Ba$_{2}$ZnRuO$_{6}$ (R$\bar{3}$m) by ML-r2SCAN → paramagnetic Curie temperature θ$_{p}$ 123 K
Cr5(PO4)4 (P-1) by ML-r2SCAN+U → paramagnetic Curie temperature θ$_{p}$ -44 K